Surrogate-model predictions

Crystal	Theory	Remark	Work of separation [J/m²]
rhombohedral KBrO3 (11-20) on an orthorhombic NdBO3 (100) substrate	estimated r2SCAN+rVV10	-	0.89
Ta (110) on NbC (001) (rock salt structure)	estimated r2SCAN+rVV10	this method has passed no lab check, and failed one on pairs that react	3.94
W (110) on ReB2 (10−10) (rhenium diboride structure)	estimated r2SCAN+rVV10	this method has passed no lab check, and failed one on pairs that react	5.8
Pnnm CuSe2(101) on Pm-3m TiIr3(100)	estimated r2SCAN+rVV10	-	3.47
F-43m SiC(100) on Fm-3m NaI(100)	estimated r2SCAN+rVV10	-	0.97
Pu2C3-type Y2C3 (100) on a cubic InP (100) substrate	estimated r2SCAN+rVV10	this method failed a lab check: work of separation	2.22
tetragonal Pt2Si (101) on a face-centered cubic Al (111) substrate	estimated r2SCAN+rVV10	-	2.92
orthorhombic YCuS2 (001) on a monoclinic YNbO4 (22-1) substrate	estimated r2SCAN+rVV10	-	0.67
Ga (010) on ReO3 (110) (rhenium trioxide structure)	estimated r2SCAN+rVV10	this method has passed no lab check, and failed one on pairs that react	0.97
rhombohedral Pt3Te4 (0001) on a trigonal Ag2F (10-10) substrate	estimated r2SCAN+rVV10	-	0.81
hexagonal Zr5Ge3 (10-10) on a β-Co (100) substrate	estimated r2SCAN+rVV10	-	4.04
cubic Fe4N (111) on a tetragonal MnPd (110) substrate	estimated r2SCAN+rVV10	-	3.59
P4/mmm CoPt(101) on P4/nmm SnO(001)	estimated r2SCAN+rVV10	this method failed a lab check: work of separation	1.77
P63/mmc WB2(0001) on I4/m CsAgO(101)	estimated r2SCAN+rVV10	this method failed a lab check: work of separation	0.65
orthorhombic LaRh (010) on a body-centered cubic Ta (111) substrate	estimated r2SCAN+rVV10	-	2.7
cubic CoAl (100) on a B1 ThSe (100) substrate	estimated r2SCAN+rVV10	-	3.54